Estimated by a model fitted to DFT

Crystal  Functional  Remark  Work of separation per unit area [J m-2]
CsPbF3(110) (Pm-3m) covered by VP(10-10) (P63/mmc)  surrogate r²SCAN+rVV10  this method failed a lab check: work of separation  0.62
PrH2(111) (Fm-3m) covered by Ti2GaN(0001) (P63/mmc)  surrogate r²SCAN+rVV10  -  2.41
R-3c Ni3C(10-14) on P4/mmm TaRu(101)  surrogate r²SCAN+rVV10  -  4.48
HfGe2(001) (Cmcm) covered by BaAg5(10-10) (P6/mmm)  surrogate r²SCAN+rVV10  -  1.6